Properties predicted by machine learning (not first-principles results):

crystal, space group, system, functional, remark, result
Ga5Ti3, Pmmm, -, ML-r²SCAN, -, formation energy -0.49 eV per atom
Se2SnSr, R-3m, (21-34)-oriented surface, ML-r2SCAN+rVV10, -, surface energy 0.43 J/m²
FeNiRhPt, Pmmm, -, ML-r²SCAN, -, predicted band gap 0.00 eV
BaSnxTi1−xO3 (x = 0.5)/LaScO3 heterojunction (substrate: SrHfO3(001)), -, -, an ML model of a dielectric-dependent hybrid+SOC, this method failed a lab check, hole barrier from the first layer into the second -0.12 eV
Fe2GeN4Zn, I-42m, -, ML-r²SCAN, -, bulk modulus 185 GPa
C2CuGdSm, I4/mmm, -, ML-r²SCAN, -, phonon-limited resistivity at 300 K 35.7 μΩ cm
amorphous As26Ge26Si14Te22Se12, -, -, ML-r2SCAN+D3, a learned potential made the glass, formation energy 0.03 eV/atom
Ag3STe2, Cmcm, -, ML-r²SCAN, -, bulk modulus 47.6 GPa
(Zr0.59Ge0.41)O2 glass, -, -, ML-r2SCAN+rVV10, a learned potential made the glass, formation energy -2.86 eV/atom
MgNiO2, R-3m, "(11-20)-oriented surface, from the bulk band edges", ML-HSE, -, ionization energy 6.05 eV
Ca4NbO24P3Sb4, P-1, -, ML-r²SCAN, -, static dielectric constant 14.8
NiP2V3, P21/m, (001)-oriented surface, ML-r²SCAN, -, work function 4.17 eV
P4/mmm TiAl(110) on Fm-3m MgSe(100), -, -, ML-r2SCAN+rVV10 with HSE06 band edges, this method failed a lab check, electron barrier 0.31 eV
K2Na(NH2)3, P42/m, -, ML-r²SCAN, -, static dielectric constant 10.0
ordered K0.125Na0.875O, P1, -, ML-r2SCAN+rVV10, -, shear modulus 24.7 GPa
Sb in Pd at 600 K, -, -, ML-r²SCAN, -, free energy of segregation to grain boundaries -0.36 eV